| Formula | Space group | System | Theory | Result |
|---|---|---|---|---|
| Zn₂PdMg | Fm3̄m, no. 225 | - | ML-r2SCAN+rVV10 | E_form -0.38 eV/atom |
| SrCa7Mg3Sn21Te32 | Cc | - | ML-HSE06 with spin-orbit coupling | estimated band-gap energy 0.65 eV |
| GeSb₂ | P2₁/c, no. 14 | - | ML-r2SCAN+rVV10 | hole effective mass 0.37 mₑ |
| IrOs₄CrSc₂B₂ | P4/mbm, no. 127 | - | ML-r2SCAN | modulus of rigidity 147 GPa |
| Na₃SiO₄ | Cmme, no. 67 | - | ML-r2SCAN+U | modulus of rigidity 29.3 GPa |
| Bi-II | - | Ga in dilute solid solution | ML-r2SCAN+rVV10 | solution enthalpy referenced to the pure solute element 0.42 eV |
| AlNi₃CaB | P6/mmm, no. 191 | - | ML-r2SCAN | E_form -0.46 eV/atom |
| CdTe (110)/TaB₂ interface | - | - | ML-r2SCAN | interfacial energy σ 1.35 J/m^2 |